Calculated results with some random noise added

We ran approximate HSE06 on C on Al's site next to Y on Al's site in α-Al2O3 (remark: C_Al–Y_Al(-3) can rearrange into a lower defect; C_Al–Y_Al(-3) is lower with its parts further apart; C_Al–Y_Al(-3) has rearranged away from the named sites; C_Al–Y_Al(-4) has rearranged away from the named sites; the host may rearrange around C_Al–Y_Al(-4)) and found that its -3/-4 thermodynamic level (from VBM) is 5.74 eV.
When the N-on-O substitution directly beside an interstitial H atom in monoclinic Ga2O3 is calculated with approximate HSE06 (remark: N_O–H_i(+5) may not be converged), the charge transition level (+5/+3) below the conduction band minimum is 3.34 eV.
When H at an interstitial site next to the O-on-C substitution in 4H-SiC is calculated with approximate HSE06, the reaction energy gain for O_C(+2) + H_i(+1) → O_C–H_i(+3) is -1.13 eV.
When interstitial palladium diffusion in HfO2 (P21/c) (monoclinic, charge +2) is calculated with approximate HSE06, the migration barrier (within the (1 0 0) plane) is 3.53 eV.